Cu3Si3BiRhO12 [P-1, No. 2] | ML-r2SCAN+U shifted to the HSE06 gap | V-number: 15.6
RbBe8Ga7F38 [P-4m2, No. 115] | ML-r2SCAN shifted to the HSE06 gap | V-number: 113
S2O5F2 [P-421c, No. 114] | ML-r2SCAN+rVV10 shifted to the HSE06 gap | V-number: 87
SrHfBr6 [P-31c, No. 163] | ML-r2SCAN+U+rVV10 shifted to the HSE06 gap | V-number: 21.6
Sr2LiF5 [Immm, No. 71] | ML-r2SCAN+U shifted to the HSE06 gap | V-number: 103
Cd2SeBrCl [C2/m, No. 12] | ML-r2SCAN+rVV10 shifted to the HSE06 gap | V-number: 14.6
C8I8Cd2N16 [P-1] | ML-r2SCAN+rVV10 shifted to the HSE06 gap | V-number: 13.4
NaTl2InF6 [Fm-3m, No. 225] | ML-r2SCAN shifted to the HSE06 gap | V-number: 34.8
Sr3GeO4 [Pmn21, No. 31] | ML-r2SCAN shifted to the HSE06 gap | V-number: 18.7
RbKZrS3 [C2/c, No. 15] | ML-r2SCAN+rVV10 shifted to the HSE06 gap | V-number: 10.2
TlPaH2Cl8 [P-1] | ML-r2SCAN+rVV10 shifted to the HSE06 gap | V-number: 24.3
CaPb2UO6 [P21/c] | ML-r2SCAN shifted to the HSE06 gap | V-number: 21.5